Within ML-r²SCAN+rVV10, monoclinic PtSc₂S₄ in No. 14 is found to have a hole eff. mass of 1.00 m₀. Within an ML model of a dielectric-dependent hybrid + SOC, the junction between β-Al₁.₅In₀.₂₅Ga₀.₂₅O₃ and β-Al₀.₂₅In₀.₂₅Ga₁.₅O₃ on β-Al₀.₇₅Ga₁.₂₅O₃(2̄01) (remark: this method failed a lab check) is found to have a conduction band lineup (β-Al₀.₂₅In₀.₂₅Ga₁.₅O₃ measured from β-Al₁.₅In₀.₂₅Ga₀.₂₅O₃) of -0.90 eV. Ge(111) with a V₃Sn overlayer was studied in ML-r²SCAN with HSE06 band edges (remark: this method failed a lab check), where its electron injection barrier equals 0.56 eV. a film of OsSi(110) (P2₁3) on PtIn₂(110) (Fm3̄m) was studied in ML-r²SCAN+rVV10 (remark: this method failed a lab check), where its W_sep equals 2.61 J m-2. Within ML-r²SCAN+rVV10 with HSE06 band edges, the SmSI(0001) (R3̄m)/SiC(100) (F4̄3m) heterointerface, lattice match 2 (remark: 4f levels left out) is found to have a valence band lineup (SmSI measured from SiC) of -0.42 eV. Ge₀.₃As₀.₀₈Te₀.₃S₀.₃₂ glass was studied in ML-r2SCAN (remark: a learned potential made the glass), where its low-frequency dielectric constant equals 14.1. A neutral vacancy on the lanthanum sublattice (V_La) in hexagonal LaPdAg in No. 194 (La-rich) was studied in ML-r2SCAN, where its formation energy E_f equals 3.01 eV. monoclinic MgThAu₂InSn in No. 5 was studied in ML-HSE06, where its estimated energy gap equals 0.00 eV. Within ML-r²SCAN with HSE06's shift, B₀.₃₇Bi₀.₃₂Si₀.₃₁O₁.₆₅₅ glass (remark: a learned potential made the glass; this method failed a lab check) is found to have an estimated optical band gap (Tauc) of 4.40 eV. Within ML-r2SCAN, the orthorhombic Nb₅N₈ (100) surface in No. 35 is found to have a work function of 4.11 eV. Within ML-r²SCAN+rVV10, BiOCl(001) covered by Pb(111) (remark: this method failed a lab check) is found to have a W_sep of 0.28 J m-2. Within ML-r2SCAN, mercury in gold at 850 K is found to have a free energy change per solute atom on segregation from the bulk to grain boundaries of -0.25 eV. An interstitial hydrogen atom (Hᵢ) in tetragonal Ca₄MgS₅ in No. 139 was studied in an ML model of the study of a defect (r²SCAN, against HSE06's band edges) (remark: further charges may be stable), where its E_form (mid-gap Fermi level, growth conditions favoring the defect) equals 1.78 eV. amorphous C16H36Si40N8 at 1.851 g/cm³ was studied in ML-r2SCAN (remark: a learned potential made the glass), where its low-frequency dielectric constant equals 6.84. CuTeS4 in P2/c was studied in ML-r²SCAN+rVV10, where its E_form equals 0.02 eV/atom. monoclinic Rh₃Ag₂Ga₈ in No. 10 was studied in ML-r2SCAN, where its unscreened plasma frequency equals 4.49 eV. Within ML-r²SCAN, quasi-harmonic to first order, orthorhombic Mn₂Pt in No. 63 is found to have a mean linear thermal expansion coefficient at 300 K from r2SCAN of 12.6 ppm/K. monoclinic Cs₈MoAs₁₄S₄ in No. 5 was studied in ML-r²SCAN+rVV10, where its estimated energy gap equals 0.78 eV. rhombohedral TiNb₂WSe₂ in No. 160 was studied in ML-r2SCAN, where its estimated energy gap equals 0.00 eV. Within ML-r²SCAN+rVV10, Ca-terminated CaTiO₃(010) covered by Pd(111) (remark: this method failed a lab check) is found to have a W_sep of 1.15 J m-2. Sr₀.₄₉Ge₀.₃₁Al₀.₂O₁.₄₁ glass was studied in an ML model of a learned potential, where its mass density (ρ) equals 3.99 g/cm³. Within ML-r2SCAN, largely disordered IrPb on amorphous Al2O3 with 4.5 O/nm² between them (remark: a learned potential made the glass; this method failed a lab check) is found to have an effective work function of the metal on the dielectric of 4.87 eV. Y2Fe5GaB2 in P4/mbm was studied in ML-r2SCAN, where its unscreened plasma frequency equals 2.48 eV. Re(0001) on ZrO2-ended BaZrO3(001) (cubic perovskite structure) was studied in ML-r²SCAN+rVV10 with HSE06 band edges, where its electron injection barrier equals 1.56 eV. Within ML-LDA, orthorhombic Y₃ZnSi₃ in No. 44 is found to have a bulk modulus K of 97 GPa. the junction between KNb₀.₅Ta₀.₅O₃ and BiY₀.₅Al₀.₅O₃ on KTaO₃(001) was studied in an ML model of a dielectric-dependent hybrid + SOC (remark: this method failed a lab check), where its valence band lineup (KTa₀.₅Nb₀.₅O₃ measured from BiAl₀.₅Y₀.₅O₃) equals -0.50 eV. Within ML-r²SCAN+rVV10, triclinic Sc₃CBr₅ in No. 2 is found to have a hole eff. mass of 1.52 m₀. CaHgGe2P4 in I-4 was studied in ML-r²SCANh, where its estimated energy gap equals 1.59 eV. Substitutional silicon on the actinium site (Si_Ac) in tetragonal NaAcOBr₂ in No. 129 was studied in ML-HSE06 (remark: further charges may be stable), where its (-/0) defect level above the top of the valence band equals 3.71 eV. Within ML-r²SCAN+rVV10 with HSE06 band edges, the MgO(100) (Fm3̄m)/V₂MoO₈(100) (Cmm2) heterointerface is found to have a valence band lineup (MgO measured from V₂MoO₈) of -0.02 eV. 6H-SiC(0001) with a V₃Rh overlayer was studied in ML-r2SCAN, where its areal energy density of the interface equals 1.74 J m-2. Within ML-r2SCAN, rhombohedral InSbO₄ in No. 155 (temperature: 300) is found to have a r2SCAN-BTE orientationally averaged lattice thermal conductivity at 300 K in the isotopically pure limit of 12.6 W m⁻¹ K⁻¹.